Values estimated by a neural network for possibly hypothetical materials (not simulated directly).

ML-r2SCAN meta-GGA run on MgY2Ga2 (Cmcm) finished: λ at the reflectance dip = 493 nm
ML-r2SCAN meta-GGA run on La4 Sr1 Zn5 (P4/mmm) finished: λ at the reflectance dip = 660 nm
ML-r2SCAN meta-GGA run on Cu3 O4 Se4 Y4 (I4̄2m) finished: λ at the reflectance dip = 615 nm
ML-r²SCAN+rVV10 run on S5 Te1 Y5 (C2/m) finished: λ at the reflectance dip = 563 nm
ML-r2SCAN meta-GGA run on Au1 Ga4 La2 Ru3 (P4̄m2) finished: λ at the reflectance dip = 543 nm
ML-r2SCAN meta-GGA run on Ca6Y3Zn4Rh8 (P-42m) finished: λ at the reflectance dip = 443 nm
ML-r2SCAN meta-GGA run on Al1 Ca1 Pt2 Sr1 (I4̄m2) finished: λ at the reflectance dip = 461 nm
ML-r2SCAN meta-GGA run on Hf3 In1 Rh4 (P4mm) finished: λ at the reflectance dip = 547 nm